Estimates for ideal, clean interfaces

{"formula": "film of Pbca zinc monoantimonide (010) on Fd-3m zinc ferrite (110)", "xc": "ML-estimated r2SCAN+rVV10", "separation work [J m-2]": 1.09}
{"formula": "film of Pm-3m barium stannate (100) on P-3m1 CaCd2P2(10-11)", "xc": "ML-estimated r2SCAN+rVV10", "separation work [J m-2]": 1.63}
{"formula": "film of P21/c zinc diarsenide (100) on R-3m NaInSe2(01-12)", "xc": "ML-estimated r2SCAN+rVV10", "separation work [J m-2]": 0.51}
{"formula": "film of P63/mmc ruthenium(10-10) on P63/mmc palladium monotelluride (10-11)", "xc": "ML-estimated r2SCAN+rVV10", "separation work [J m-2]": 2.87}
{"formula": "Im-3m Ir3Ge7(100) on P42/mnm MgH2(110)", "xc": "ML-estimated r2SCAN+rVV10", "remark": "this method failed a lab check: work of separation", "separation work [J m-2]": 1.19}
{"formula": "interface between yttrium(0001) and baddeleyite-type hafnium oxide (−111)", "xc": "ML-estimated r2SCAN+rVV10", "remark": "this method failed a lab check: a work of adhesion's change between two substrates", "ideal work of separation (W_sep) [J m-2]": 1.95}
{"formula": "film of Fm-3m aluminum(100) on P-6m2 tungsten mononitride (10-12)", "xc": "ML-estimated r2SCAN+rVV10", "separation work [J m-2]": 3.93}
{"formula": "film of P63mc zinc sulfide (10-10) on C2/m aluminum niobate (001)", "xc": "ML-estimated r2SCAN+rVV10", "separation work [J m-2]": 0.55}
{"formula": "film of R32 trinickel diselenide (10-11) on Pnma dicalcium stannide (001)", "xc": "ML-estimated r2SCAN+rVV10", "remark": "this method failed a lab check: work of separation", "separation work [J m-2]": 1.39}
{"formula": "interface between titanium aluminide (101) and lithium phosphate (110)", "xc": "ML-estimated r2SCAN+rVV10", "remark": "this method failed a lab check: a work of adhesion's change between two substrates", "ideal work of separation (W_sep) [J m-2]": 0.74}
{"formula": "film of R-3m molybdenum diboride (10-11) on P63/mmc molybdenum ditelluride (0001)", "xc": "ML-estimated r2SCAN+rVV10", "remark": "this method failed a lab check: work of separation", "separation work [J m-2]": 1.38}
{"formula": "film of P6/mmm LaZn5(11-21) on Pm-3m LaMg(111)", "xc": "ML-estimated r2SCAN+rVV10", "separation work [J m-2]": 2.06}
{"formula": "interface between tantalum(110) and C49-type titanium disilicide (111)", "xc": "ML-estimated r2SCAN+rVV10", "remark": "this method has passed no lab check, and failed one on pairs that react", "ideal work of separation (W_sep) [J m-2]": 3.94}
{"formula": "interface between osmium(0001) and Al-terminated Ta2AlC(0001)", "xc": "ML-estimated r2SCAN+rVV10", "remark": "this method has passed no lab check, and failed one on pairs that react", "ideal work of separation (W_sep) [J m-2]": 4.55}
{"formula": "film of Pm-3m LaCd(100) on Cmcm tin selenide (010)", "xc": "ML-estimated r2SCAN+rVV10", "remark": "this method failed a lab check: work of separation", "separation work [J m-2]": 1.53}
{"formula": "film of Pnma nickel germanide (011) on P213 PdGa(100)", "xc": "ML-estimated r2SCAN+rVV10", "separation work [J m-2]": 2.07}